None of the values below was calculated or measured; each is a machine-learned estimate of what the named method would yield. Some random noise has been added.

The ML-estimated r2SCAN+rVV10 work of separation (relaxed separated slabs minus the joined interface, per unit area, with the impurity on its preferred side) for the RuAl (110)/baddeleyite-type ZrO2 (111) stack with S at 0.62 monolayer coverage between the layers (remark: this method failed a lab check: a work of adhesion's change between two substrates) is 0.5 J/m^2.
Going by ML-estimated r2SCAN+rVV10, the film-substrate work of separation (including relaxation, with the impurity remaining on the surface where it is more stable) for the Pb (111)/B-ended ZrB2 (0001) boundary decorated with Mg at 11.5 atoms per nm² (remark: this method has passed no lab check, and failed one on pairs that react) should be 1.8 J/m^2.
We consider Mg on Al's site next to interstitial Ag in α-Al2O3 (R-3c), for which the ML-estimated HSE06 complex binding energy (positive if bound) for neutral pair from neutral constituents is about 6.8 eV.
For the pair binding energy (neutral defects, energy released on pairing) of the (N_i + N_i) complex in ordered Hf0.5Zr0.5O2 (Pc, alloy with ordered site occupancy), ML-estimated HSE06 yields 3.0 eV.
